Estimated by a model fitted to DFT

Lithium replacing zirconium next to tantalum replacing zirconium in monoclinic ZrO₂ was studied in ML-estimated HSE06 (remark: shallow levels aren't counted), where its charge-state transition level (+/0) referenced to the VBM equals 0.93 eV.
Within ML-HSE06, beryllium replacing hafnium next to zirconium replacing hafnium in m-HfO₂ is found to have a pairing energy (neutral defects, positive means attraction) of 0.14 eV.